ML-HSE06 + spin-orbit coupling gives the Al0.5625Ga0.4375As–Ge heterointerface, coherently strained to (001)-oriented AlAs (remark: this method failed a lab check) an electron barrier from the first layer into the second of -0.3 eV.
ML-HSE06 + spin-orbit coupling gives the InAs0.5P0.5–Al0.625Ga0.375P0.3125Sb0.6875 heterointerface, coherently strained to (110)-oriented InAs0.5P0.5 (remark: this method failed a lab check) an electron barrier from the first layer into the second of 0.9 eV.
ML-HSE06 + spin-orbit coupling gives In0.375Al0.625P0.6875Sb0.3125/In0.125Al0.125Ga0.75Sb on InAs0.6875P0.3125(001) (remark: this method failed a lab check) an electron barrier from the first layer into the second of 0.1 eV.
ML-HSE06 + spin-orbit coupling predicts that the GaAs0.1875P0.8125–AlAs0.5P0.5 heterointerface, coherently strained to (001)-oriented InP (remark: this method failed a lab check) has an electron barrier from the first layer into the second of 0.0 eV.
ML-HSE06 + spin-orbit coupling predicts that Al0.3125Ga0.6875As0.8125P0.1875/AlAs on GaAs(001) (remark: this method failed a lab check) has an electron barrier from the first layer into the second of -0.2 eV.
ML-HSE06 + spin-orbit coupling gives the Zn0.3125Cd0.6875Se–In0.6875Al0.25Ga0.0625P0.375Sb0.625 heterointerface, coherently strained to (001)-oriented Al0.9375Ga0.0625Sb (remark: this method failed a lab check) an electron barrier from the first layer into the second of 0.4 eV.
ML-HSE06 + spin-orbit coupling predicts that the Ge0.9375Sn0.0625–Si0.375Ge0.59375Sn0.03125 heterointerface, coherently strained to (001)-oriented GaAs (remark: this method failed a lab check) has an electron barrier from the first layer into the second of 0.0 eV.
ML-HSE06 + spin-orbit coupling gives Al0.5625Ga0.4375P/Al0.8125Ga0.1875As on GaAs(110) (remark: this method failed a lab check) an electron barrier from the first layer into the second of 0.2 eV.
ML-HSE06 + spin-orbit coupling gives Hg0.0625Mg0.9375S0.625Te0.375/Al0.1875Ga0.8125As0.25P0.75 on InAs0.5P0.5(001) (remark: this method failed a lab check) an electron barrier from the first layer into the second of -0.6 eV.
ML-HSE06 + spin-orbit coupling gives InAs/Al0.3125Ga0.6875As0.625P0.375 on AlAs0.625Sb0.375(001) (remark: this method failed a lab check) an electron barrier from the first layer into the second of 0.8 eV.
ML-HSE06 + spin-orbit coupling gives the Hg0.0625Cd0.9375S–In0.8125Al0.1875As heterointerface, coherently strained to (001)-oriented InP (remark: this method failed a lab check) an electron barrier from the first layer into the second of 0.1 eV.
ML-HSE06 + spin-orbit coupling gives the In0.4375Ga0.5625As0.625P0.375–Ge heterointerface, coherently strained to (001)-oriented GaAs (remark: this method failed a lab check) an electron barrier from the first layer into the second of 0.1 eV.
ML-HSE06 + spin-orbit coupling gives the Zn0.5625Cd0.4375S0.6875Se0.3125–AlAs heterointerface, coherently strained to (110)-oriented GaAs (remark: this method failed a lab check) an electron barrier from the first layer into the second of 0.5 eV.
ML-HSE06 + spin-orbit coupling predicts that the In0.125Ga0.875As0.125Sb0.875–Al0.625Ga0.375As0.4375Sb0.5625 heterointerface, coherently strained to (001)-oriented GaAs (remark: this method failed a lab check) has an electron barrier from the first layer into the second of 0.1 eV.
ML-HSE06 + spin-orbit coupling predicts that CdSe/GaSb on ZnTe(001) (remark: this method failed a lab check) has an electron barrier from the first layer into the second of 0.7 eV.
ML-HSE06 + spin-orbit coupling predicts that the Ge0.875Sn0.125–Si0.46875Ge0.53125 heterointerface, coherently strained to (001)-oriented Si0.78125Ge0.21875 (remark: this method failed a lab check) has an electron barrier from the first layer into the second of -0.1 eV.
ML-HSE06 + spin-orbit coupling gives AlAs0.875P0.125/In0.25Ga0.75As on Si(110) (remark: this method failed a lab check) an electron barrier from the first layer into the second of 0.1 eV.
ML-HSE06 + spin-orbit coupling gives the In0.4375Ga0.5625As0.1875P0.8125–Si0.5Ge0.5 heterointerface, coherently strained to (110)-oriented Ge (remark: this method failed a lab check) an electron barrier from the first layer into the second of -0.2 eV.
ML-HSE06 + spin-orbit coupling gives the Si0.6875Ge0.3125–Si0.9375Ge0.0625 heterointerface, coherently strained to (110)-oriented Si0.125Ge0.875 (remark: this method failed a lab check) an electron barrier from the first layer into the second of -0.2 eV.
ML-HSE06 + spin-orbit coupling predicts that Cd0.625Mg0.375Te/Hg0.375Cd0.625Se0.5625Te0.4375 on CdTe(001) (remark: this method failed a lab check) has an electron barrier from the first layer into the second of -1.2 eV.
ML-HSE06 + spin-orbit coupling predicts that ZnSe0.6875Te0.3125/MgS on MgSe(001) (remark: this method failed a lab check) has an electron barrier from the first layer into the second of 0.6 eV.
ML-HSE06 + spin-orbit coupling predicts that the Zn0.1875Cd0.8125Se–Si0.46875Ge0.53125 heterointerface, coherently strained to (001)-oriented InP (remark: this method failed a lab check) has an electron barrier from the first layer into the second of 0.1 eV.
ML-HSE06 + spin-orbit coupling predicts that the In0.125Ga0.875As0.8125P0.1875–In0.5Al0.5P heterointerface, coherently strained to (001)-oriented GaAs (remark: this method failed a lab check) has an electron barrier from the first layer into the second of 0.2 eV.
ML-HSE06 + spin-orbit coupling gives the In0.5625Ga0.4375As–AlAs heterointerface, coherently strained to (110)-oriented InSb (remark: this method failed a lab check) an electron barrier from the first layer into the second of 0.8 eV.
ML-HSE06 + spin-orbit coupling predicts that In0.5Ga0.5As/Zn0.4375Cd0.5625Se on In0.5625Al0.4375As(001) (remark: this method failed a lab check) has an electron barrier from the first layer into the second of 0.2 eV.
ML-HSE06 + spin-orbit coupling gives the GaAs–In0.625Al0.375As0.5625P0.4375 heterointerface, coherently strained to (001)-oriented In0.875Ga0.125P (remark: this method failed a lab check) an electron barrier from the first layer into the second of 0.3 eV.
ML-HSE06 + spin-orbit coupling predicts that the In0.5Al0.5P–In0.25Al0.3125Ga0.4375As0.0625P0.9375 heterointerface, coherently strained to (110)-oriented GaP (remark: this method failed a lab check) has an electron barrier from the first layer into the second of 0.2 eV.
ML-HSE06 + spin-orbit coupling predicts that the In0.1875Al0.5625Ga0.25As–In0.625Al0.375As heterointerface, coherently strained to (110)-oriented InP (remark: this method failed a lab check) has an electron barrier from the first layer into the second of -0.2 eV.
ML-HSE06 + spin-orbit coupling gives Si0.75Ge0.15625Sn0.09375/Si0.1875Ge0.8125 on Al0.125Ga0.875P(001) (remark: this method failed a lab check) an electron barrier from the first layer into the second of 0.3 eV.
ML-HSE06 + spin-orbit coupling gives the GaAs0.75Sb0.25–In0.8125Ga0.1875As0.4375P0.5625 heterointerface, coherently strained to (110)-oriented InP (remark: this method failed a lab check) an electron barrier from the first layer into the second of 0.0 eV.
ML-HSE06 + spin-orbit coupling predicts that the ZnSe–In0.1875Al0.8125As heterointerface, coherently strained to (001)-oriented InAs (remark: this method failed a lab check) has an electron barrier from the first layer into the second of 0.3 eV.
ML-HSE06 + spin-orbit coupling gives the In0.625Ga0.375As0.8125P0.1875–GaAs0.5Sb0.5 heterointerface, coherently strained to (110)-oriented InAs (remark: this method failed a lab check) an electron barrier from the first layer into the second of 0.3 eV.